{"formula": "NbSn on amorphous ZrO2 with 7 O/nm² between them", "xc": "ML-DFT-r2SCAN", "remark": "a learned potential made the glass", "work of separation with slabs frozen at the interface geometry [J m⁻²]": 2.36}
{"formula": "C9H6N2O3", "sg": "P21/c, monoclinic", "xc": "ML-r2SCAN+rVV10", "modulus of elasticity in shear [GPa]": 6.3}
{"formula": "In0.68W0.17Ga0.15Ox glass", "xc": "ML-r2SCAN+rVV10", "remark": "a learned potential made the glass", "formation energy [eV/atom]": -1.92}
{"formula": "Cr4Sb6PdO22", "sg": "P42nm, tetragonal", "xc": "ML-r2SCAN+U", "formation energy from the elements [eV/atom]": -1.83}